Surrogate-model predictions

| crystal | theory | remark | interfacial work of separation [J m-2] |
|---|---|---|---|
| cubic TmTl(110)/orthorhombic ScAlO3(001) interface | ML-r2SCAN+rVV10 | this method failed a lab check: work of separation | 2 |